Surrogate-model predictions

compound  symmetry  case  functional  remark  result
diamond cubic Si  No. 227  Au(Si)-Co(i) pair  ML-predicted HSE06  shallow levels aren't counted  (0/+) defect level above the top of the valence band 0.3 eV
cubic BN  -  Hf(B)-Ti(B) pair  ML-HSE06  shallow levels aren't counted  (0/+) defect level above the top of the valence band 3.99 eV
alpha-quartz SiO2  P3221  interstitial K next to interstitial Na  ML-estimated HSE06  shallow levels aren't counted  (0/2+) defect level above the top of the valence band 5.13 eV
wurtzite AlN  P63mc  Ba on Al's site next to Ge on Al's site  ML-estimated HSE06  shallow levels aren't counted  (0/+) defect level above the top of the valence band 1.18 eV
ceria (CeO2)  Fm-3m  vacancy of O next to a vacancy of O  surrogate HSE06  shallow levels aren't counted  (0/+) defect level above the top of the valence band 3.03 eV
wurtzite GaN  -  Li(i)-N(i) pair  ML-estimated HSE06  shallow levels aren't counted  (0/+) defect level above the top of the valence band 1.72 eV
4H-SiC  No. 186  Te(Si)-Be(i) pair  surrogate HSE06  shallow levels aren't counted  (2+/4+) defect level above the top of the valence band 0.74 eV
bixbyite In2O3  No. 206  W(In)-Mn(i) pair  ML-estimated HSE06  shallow levels aren't counted  (3+/4+) defect level above the top of the valence band 1.33 eV
monoclinic Ga2O3  -  K(Ga)-Mn(i) pair  ML-estimated HSE06  shallow levels aren't counted  (-/0) defect level above the top of the valence band 3.47 eV
alpha-Al2O3  No. 167  Mg(Al)-Nb(Al) pair  surrogate HSE06  shallow levels aren't counted  (2-/-) defect level above the top of the valence band 7.51 eV
C  No. 227  As substitutional complexed with the vanadium interstitial  estimated HSE06  shallow levels aren't counted  (2+/3+) defect level above the top of the valence band 0.87 eV
ZrHfO4  No. 7  Cu(Zr)-Y(Hf) pair, compositionally ordered alloy  ML-predicted HSE06  shallow levels aren't counted  (-/0) defect level above the top of the valence band 0.95 eV
wurtzite ZnO  P63mc  Ag on Zn's site next to Be on Zn's site  surrogate HSE06  shallow levels aren't counted  (0/+) defect level above the top of the valence band 0.28 eV
α-quartz GeO2  -  P(Ge)-Cu(i) pair  surrogate HSE06  shallow levels aren't counted  (0/2+) defect level above the top of the valence band 3.5 eV
B1 MgO  -  F(O)-K(i) pair  surrogate HSE06  shallow levels aren't counted  (0/2+) defect level above the top of the valence band 6.18 eV
monoclinic HfO2  No. 14  Br(O)-Se(O) pair  ML-predicted HSE06  shallow levels aren't counted  (-/+) defect level above the top of the valence band 5.12 eV
sphalerite-type CdTe  -  Cd(Te)-Fe(Cd) pair  ML-predicted HSE06  shallow levels aren't counted  (0/2+) defect level above the top of the valence band 1.02 eV
tetragonal SnO  -  I(O)-Te(O) pair  ML-predicted HSE06  shallow levels aren't counted  (+/2+) defect level above the top of the valence band 0.03 eV
cubic BAs  F-43m  Cl on As's site next to Sn on B's site  ML-estimated HSE06  shallow levels aren't counted  (+/2+) defect level above the top of the valence band 0.31 eV
beta-Si3N4  -  Ga(Si)-Fe(i) pair  surrogate HSE06  shallow levels aren't counted  (3-/-) defect level above the top of the valence band 5.77 eV
tetragonal TiSrO3  No. 140  Ca(Sr)-v(Ti) pair  surrogate HSE06  shallow levels aren't counted  (4-/0) defect level above the top of the valence band 1.26 eV
baddeleyite (ZrO2)  -  Co(i)-Ni(i) pair  surrogate HSE06  shallow levels aren't counted  (0/+) defect level above the top of the valence band 3.98 eV